{"compound": "potassium metasilicate (K₂SiO₃)", "space_group": "P2₁/c", "system": "(101̄) slab, from the bulk band edges", "method": "ML-DFT-HSE06", "ionisation energy [eV]": 4.99}
{"compound": "(111̄)-oriented Si₃Ge₃B₂MoO₁₈ surface", "space_group": "P1", "system": "from the bulk band edges", "method": "ML-DFT-r2SCAN", "ionisation energy [eV]": 8.66}